Estimated by a model fitted to DFT

Crystal; Symmetry; Case; Functional; Result
wurtzite ZnO; -; molybdenum–vacancy defect pair (Mo(Zn)–Vac(Zn)); ML-predicted hybrid DFT (HSE06); binding energy E_b ((Mo(Zn)-Vac(Zn))^{×} from Mo(Zn)^{••} + Vac(Zn)′′, energy released on pairing) 2.17 eV
monoclinic ZrO2; No. 14; carbon–lithium defect pair (C(O)–Li(i)); ML-hybrid DFT (HSE06); binding energy E_b ((C(O)-Li(i))^{•••••} from C(O)^{••••} + Li(i)^{•}, energy released on pairing) -0.24 eV
beta-Ga2O3; C2/m; Al on Ga's site next to Ni on Ga's site; ML-hybrid DFT (HSE06); binding energy E_b ((Al(Ga)-Ni(Ga))′ from Al(Ga)^{×} + Ni(Ga)′, energy released on pairing) -0.03 eV
Hf1 O4 Zr1; No. 7; lutetium–oxygen defect pair (Lu(Hf)–O(i)), ordered alloy structure; ML-estimated hybrid DFT (HSE06); binding energy E_b ((Lu(Hf)-O(i))^{••} from Lu(Hf)^{×} + O(i)^{••}, energy released on pairing) 0.67 eV
c-In2O3; -; hafnium–lutetium defect pair (Hf(In)–Lu(In)); surrogate hybrid DFT (HSE06); binding energy E_b (Fermi level in the middle of the gap, energy released on pairing) 0.06 eV
o-HfO2; No. 29; lutetium–zirconium defect pair (Lu(Hf)–Zr(Hf)); ML-estimated hybrid DFT (HSE06); binding energy E_b ((Lu(Hf)-Zr(Hf))^{×} from Lu(Hf)^{×} + Zr(Hf)^{×}, energy released on pairing) -0.01 eV
diamond-cubic Ge; Fd-3m; Si on Ge's site next to Zn on Ge's site; ML-estimated hybrid DFT (HSE06); binding energy E_b ((Si(Ge)-Zn(Ge))′′ from Si(Ge)^{×} + Zn(Ge)′′, energy released on pairing) -0.05 eV
Si-I; -; cobalt–hydrogen defect pair (Co(Si)–H(i)); ML-hybrid DFT (HSE06); binding energy E_b ((Co(Si)-H(i))^{•} from Co(Si)^{×} + H(i)^{•}, energy released on pairing) 0.7 eV